Q: What does ML-r²SCAN give for cubic Ag$_4$Al$_4$Cu$_3$PdSb$_4$ (No. 216)?
A: The lowest volume plasmon energy E$_p$ is 14.3 eV.

Q: What does ML-r²SCAN give for orthorhombic Ca$_3$Ge$_8$ (No. 71)?
A: The lowest volume plasmon energy E$_p$ is 14.6 eV.

Task: estimate the ML-r²SCAN result for hexagonal Al$_3$Ge$_2$La$_3$Ru (No. 189).
Answer: lowest volume plasmon energy E$_p$ 13.8 eV

Task: estimate the ML-r²SCAN result for cubic Co$_4$HfPt (No. 216).
Answer: lowest volume plasmon energy E$_p$ 12.8 eV

Q: What does ML-r²SCAN give for orthorhombic AlIr$_2$O$_6$ (No. 65)?
A: The lowest volume plasmon energy E$_p$ is 6.4 eV.

Q: What does ML-r²SCAN give for tetragonal Cu$_2$SiSnY (No. 107)?
A: The lowest volume plasmon energy E$_p$ is 15.1 eV.

Q: What does ML-r²SCAN give for orthorhombic Hf$_6$Ir$_2$Mg$_5$Sc$_5$Ti$_6$ (No. 65)?
A: The lowest volume plasmon energy E$_p$ is 14.5 eV.

Q: What does ML-r²SCAN give for trigonal ordered Ba$_{0.75}$Ca$_{0.25}$Mg$_2$ (No. 156)?
A: The lowest volume plasmon energy E$_p$ is 9.1 eV.